About these data: all values are estimated by a machine-learned model of the named method and are neither calculated nor measured. Some random noise has been added.

Turning to the vacancy-dopant cluster In2AlV in Ge (Fd-3m), the estimated HSE06 full dissociation energy (cost of separating the cluster into a vacancy and individual dopants, all neutral) amounts to 2.6 eV.
For the relaxed separation energy per unit area for TiN(001) bonded to α-cristobalite-type SiO2(001) with 12.5 atoms/nm² of Al in between (remark: not checked against measurements), the estimated r2SCAN value is 1.9 J/m2.
For an extra Li atom between lattice sites trapped by a vacant site bordered by three In in substitutional positions in Ge, the interstitial binding energy (relative to the existing neutral cluster and a distant neutral interstitial, positive if bound) expected from estimated HSE06 is 0.96 eV.
The table lists the estimated HSE06 pair binding energy (energy of the isolated neutral defects minus that of the neutral pair) for one Cu atom in place of a host Zr atom and the Zn-on-Zr substitution in adjacent positions in the monoclinic ZrO2 lattice as -0.5 eV.
The table lists the estimated r2SCAN segregation energy for a substitutional Zn atom at the interface between Sr (fcc) and Si(111) (remark: an idealized interface) as -1.8 eV.
The estimated HSE06 data give the binding energy (separated minus paired, all defects neutral) for the nearest-neighbour pair of the Bi_O substitutional defect and Si substituting for Y in Y2O3 (Ia-3) as about 4.80 eV.
Estimated r2SCAN+rVV10 puts the relaxed interfacial work of separation for B-ended ZrB2(0001) (aluminium diboride structure) covered first with 7.7 atoms of Ti per square nanometre and then with Ru(0001) (remark: this method has passed no lab check, and failed one on pairs that react) at 5.0 J/m².
Going by estimated HSE06, the pairwise binding energy for a single O atom replacing N directly beside interstitial Zr in BN (P63/mmc) (remark: all defects neutral) should be 1.53 eV.
Density functional theory with estimated r2SCAN puts the segregation energy (best interface site versus semiconductor bulk, negative values favour pile-up) for the TiIr3 (relaxed from COD 1523588)/Si(001) heterointerface hosting Cr at an interstitial site (remark: an idealized interface) at about -1.4 eV.
We consider the first-neighbour pair formed by Se at a site normally held by C and a single Zr atom replacing Si in SiC (F-43m), for which the estimated HSE06 binding energy (separated minus paired, all defects neutral) is about 0.7 eV.
The value we adopt for the estimated HSE06 binding energy (energy released when two neutral defects form a neutral pair) of the nearest-neighbour pair of one B atom in an interstitial position and interstitial F in rutile GeO2 is about 4.0 eV.
The table lists the estimated r2SCAN solute segregation energy (energy with the dopant at its preferred interface site less that with it in the semiconductor) for an extra Na atom between lattice sites where amorphous Ho2Si2O7 meets Si(001) (remark: an idealized interface; a learned potential made the glass) as -4.0 eV.
